Estimated by a model fitted to DFT

Task: estimate the ML-HSE result for Coᵢ diffusion in 4H-SiC (+1 charge state).
Answer: migration barrier 2.25 eV

Q: What does estimated HSE give for Alᵢ diffusion in cuprite Cu₂O (+3 charge state)?
A: The migration barrier is 0.9 eV.